Rough figures, taken from calculations and perturbed at random

* HfO2 (space group Pca21), Hf vacancy with a vacant O site as its nearest neighbour: approximate HSE06 (remark: the host may rearrange around v_Hf–v_O(0); v_Hf can rearrange into a lower defect) complex binding energy, v_Hf(-2) + v_O(+2) → v_Hf–v_O(0) 2.68 eV